Read every value below as a machine-learned estimate of what the stated method would give, not as a calculation or measurement. Some random noise has been added.

Here the binding energy (positive if they attract) (between neutral defects) for a bromine–bromine defect pair (Br_Si–Br_Si) in Si is given by estimated HSE06 as 2.9 eV.
If you need the incremental interstitial binding energy for Hf at an interstitial site attached to a vacancy with two Sb on neighbouring lattice sites in diamond cubic Si (Fd-3m) (remark: all defects neutral), estimated HSE06 gives about 2.5 eV.
Based on estimated HSE06, the binding energy (positive if they attract) (between neutral defects) for the bromine-copper pair (Br(Si)–Cu(Ge)) in zinc-blende Si₀.₅Ge₀.₅ (F-43m, ordered alloy phase) is estimated at 2.5 eV.
If you need the E_b (isolated defects minus complex) for neutral defects for a substitutional Hf atom adjacent to a substitutional Pt atom in silicon, estimated HSE06 gives 1.5 eV.
Within estimated HSE06, the E_bind (neutral pair from neutral constituents, positive = bound) for a complex of substitutional Nb on the Ge site and substitutional B on the Ge site (Nb_Ge–B_Ge) in zinc-blende Si0.5Ge0.5 (alloy in an ordered configuration) comes to 1.12 eV.
The estimated HSE06 prediction for the binding energy (positive if they attract) (between neutral defects) of Mn on Si's site next to interstitial Ni in zinc-blende SiGe (F-43m, an ordered alloy) is 1.7 eV.
The estimated HSE06 binding energy (neutral defects, positive if bound) for Co on Si's site next to interstitial Zn in zinc-blende SiGe (F-43m, an ordered alloy) is about 2.54 eV.
With the estimated HSE06 functional, the binding energy (positive if they attract) (between neutral defects) for a nearest-neighbor Sb_{Ge}–Pd_{i} pair in zinc blende Si0.5Ge0.5 (ordered arrangement of the alloy atoms) works out to 0.45 eV.
Question: For a dopant-vacancy complex of composition TeP2V in diamond-cubic germanium (#227), what is the total binding energy (fully separated minus clustered, neutral charge states throughout) in estimated HSE06? Answer: 5.5 eV.
Estimated HSE06 puts the attachment energy (one extra neutral interstitial joining a neutral cluster, positive if bound) for the Co interstitial bound to a vacancy whose nearest neighbours include three Al in α-germanium at 2.2 eV.
For the (Fe_Si–V_Ge) defect complex in zinc-blende Si0.5Ge0.5 (F-43m, #216, an ordered alloy), we find the estimated HSE06 E_bind (positive if bound) for neutral defects to be 2.43 eV.
If estimated HSE06 is used for the vacancy-centred Sn2V cluster in diamond cubic Si (Fd-3m) after capturing an interstitial Fe atom, the resulting neutral-interstitial binding energy is 2.34 eV.
In the estimated HSE06 description of the S(i)–S(i) pair in diamond-cubic Ge (Fd-3m), the binding energy (positive if bound) for neutral defects is 0.6 eV.
Next is the (Al_Ge + Ca_Ge) complex in germanium, where estimated HSE06 puts the binding energy for neutral defects (> 0 is attractive) at about 0.6 eV.
Question: For a Mn-on-Si substitution adjacent to a vanadium-on-Ge substitution in zinc-blende Si0.5Ge0.5 (long-range-ordered alloy), what is the association energy for neutral defects (> 0 is attractive) in estimated HSE06? Answer: 3.1 eV.
Question: For the Mn-Ta pair (Mnᵢ–Ta_{Si}) in zinc blende SiGe (ordered mixed crystal), what is the binding energy E_b (energy released on pairing) for neutral defects in estimated HSE06? Answer: 1.4 eV.
Estimated HSE06 predicts the binding energy of the complex for neutral pair from neutral constituents (positive = bound) for Sc on Ge's site next to interstitial Au in zinc-blende SiGe (F-43m, an ordered alloy) to be 2.9 eV.
For reference, the estimated HSE06 pairing energy (neutral pair from neutral constituents, positive = bound) for a defect pair of a hafnium substitutional and a palladium interstitial defect in α-Ge is about 1.0 eV.
